Surrogate-model predictions for possibly hypothetical materials:

With ML-r2SCAN, we obtain for an isolated Mg impurity in Nb a heat of solution with respect to the pure elemental solute of 0.73 eV.
With ML-r2SCAN, we obtain for NdY₃O₆ (No. 36) an ε_∞ of 4.04.